Q: What does an ML model of the study of adsorption in HSE06+D4 (starting from r2SCAN's structures) give for FeAsO7S (0001) (space group P-3)?
A: The hydrogen adsorption energy E_ads at the HSE06-D4 level is -0.85 eV.

Q: What does ML-r2SCAN+U give for CdVNb2F12 (space group P-43m)?
A: The incompressibility is 54 GPa.

Q: What does ML-r²SCAN give for Os3Pt on amorphous SiO2 (remark: a learned potential made the glass; this method failed a lab check)?
A: The metal gate effective work function is 4.76 eV.

Q: What does an ML model of a dielectric-dependent hybrid+SOC give for β-Al0.25In0.5Ga1.25O3/β-AlIn0.25Ga0.75O3 on β-Ga2O3(−201) (remark: this method failed a lab check)?
A: The VBO (first layer − the second layer) is 0.44 eV.

Q: What does ML-HSE06+SOC give for the InGaAs (In content 37.5%)/Al0.6875Ga0.3125As0.75Sb0.25 heterojunction, (001) orientation, at the in-plane lattice constant of GaAs (remark: this method failed a lab check)?
A: The CBO (second layer − the first layer) is 0.55 eV.

Q: What does ML-r²SCAN give for Cr3Sc3Si6B32As6 (space group P4/mmm)?
A: The E_f is -0.26 eV/atom.

Task: estimate the ML-r2SCAN with HSE06 band edges result for a Sb-for-Ge substitution (Sb_Ge) in germanium dioxide (space group Pbcn) (remark: further charges may be stable).
Answer: (0/-1) charge transition level above the VBM 4.01 eV

Task: estimate the ML-r²SCAN result for C20H20N2O6 (space group P-1).
Answer: total (electronic + ionic) dielectric constant 4.21

Q: What does ML-r2SCAN+U give for Pb2MnTiCl6F4 (space group R-3)?
A: The incompressibility is 22.5 GPa.

Q: What does ML-r²SCAN give for amorphous La57Al28As15 oxide (remark: a learned potential made the glass)?
A: The predicted Eg (with band tails) is 3.98 eV.

Task: estimate the ML-r2SCAN+rVV10 with HSE06 band edges result for Fm-3m GdSb(100) on a Fm-3m Li2O(111) substrate, lattice match 2 (remark: this method failed a lab check; 4f levels left out).
Answer: ΦBn 4.13 eV

Q: What does ML-r2SCAN+rVV10 give for Pm-3m TaIr3(100)/P4/nmm LaSF(001) (remark: this method failed a lab check)?
A: The interface separation energy is 2.64 J/m2.

Q: What does an ML model of a dielectric-dependent hybrid+SOC give for the KNbO3/Ba0.5Pb0.5Zr0.5Ge0.5O3 heterojunction, (001) orientation, at the in-plane lattice constant of PrScO3 (remark: this method failed a lab check)?
A: The CBO (second layer − the first layer) is 1.97 eV.

Q: What does ML-r²SCAN give for LiCrTiO4 (space group Imma)?
A: The total (electronic + ionic) dielectric constant is 25.0.

Q: What does ML-HSE give for C3H4CsN3OS3 (012) (space group P-1) (from the bulk band edges)?
A: The VBM depth below vacuum is 6.08 eV.

Task: estimate the ML-r2SCAN+rVV10 result for K3FrS2 (space group Pmc21).
Answer: predicted bandgap energy 2.57 eV